Compound	Method	Remark	Result
orthorhombic BaSiN2(010) deposited on monoclinic LaTaO4(100)	ML-r2SCAN+rVV10 with HSE06 band edges	-	valence-band edge of BaSiN2 above that of LaTaO4 3.10 eV
cubic ZnSe(110) deposited on monoclinic BaTi2O5(10-1)	ML-r2SCAN+rVV10 with HSE06 band edges	-	valence-band edge of ZnSe above that of BaTi2O5 1.83 eV
cubic Mg2Si(110) deposited on tetragonal Bi2O2Se(103)	ML-r2SCAN+rVV10 with HSE06 band edges	-	valence-band edge of Mg2Si above that of Bi2O2Se 1.36 eV
Pnnm OsP2(101) on Fd-3m Ge(100), fit 2	ML-r2SCAN+rVV10 with HSE06 band edges	-	valence-band edge of OsP2 above that of Ge -0.69 eV
orthorhombic CdP2(100) deposited on rhombohedral Ba3W2O9(11-23)	ML-r2SCAN+rVV10 with HSE06 band edges	-	valence-band edge of CdP2 above that of Ba3W2O9 3.07 eV
P42/m La2Pd2O5(110) on P63/mmc WSe2(0001)	ML-r2SCAN+rVV10 with HSE06 band edges	-	valence-band edge of La2Pd2O5 above that of WSe2 -0.15 eV
tetragonal SnF4(001) deposited on cubic KCl(100)	ML-r2SCAN+rVV10 with HSE06 band edges	-	valence-band edge of SnF4 above that of KCl -4.58 eV
trigonal GeO2(10-10) deposited on cubic Lu2Sn2O7(110)	ML-r2SCAN+rVV10 with HSE06 band edges	-	valence-band edge of GeO2 above that of Lu2Sn2O7 -1.02 eV
cubic MgAl2O4(100) deposited on cubic CoAl2O4(100)	ML-r2SCAN+rVV10 with HSE06 band edges	-	valence-band edge of MgAl2O4 above that of CoAl2O4 -1.60 eV
P21/c Ba2TiO4(10-1) on P42/mnm TiO2(110)	ML-r2SCAN+rVV10 with HSE06 band edges	-	valence-band edge of Ba2TiO4 above that of TiO2 -0.22 eV
Fm-3m PbF2(111) on P4mm PbTiO3(100)	ML-r2SCAN+rVV10 with HSE06 band edges	-	valence-band edge of PbF2 above that of PbTiO3 -1.35 eV
cubic Si(110) deposited on tetragonal CuBSe2(101)	ML-r2SCAN+rVV10 with HSE06 band edges	-	valence-band edge of Si above that of CuBSe2 0.15 eV
Imma MgB7(010) on Cmc21 Cs2S3(010)	ML-r2SCAN+rVV10 with HSE06 band edges	-	valence-band edge of MgB7 above that of Cs2S3 0.74 eV
rhombohedral KErTe2(0001) deposited on orthorhombic Sb2S3(101)	ML-r2SCAN+rVV10 with HSE06 band edges	4f levels left out	valence-band edge of KErTe2 above that of Sb2S3 1.82 eV
Pbcn CaNb2O6(100) on C2/m Zn2V2O7(021)	ML-r2SCAN+rVV10 with HSE06 band edges	-	valence-band edge of CaNb2O6 above that of Zn2V2O7 0.97 eV
cubic PtAs2(100) deposited on orthorhombic Al4CO4(010)	ML-r2SCAN+rVV10 with HSE06 band edges	-	valence-band edge of PtAs2 above that of Al4CO4 2.58 eV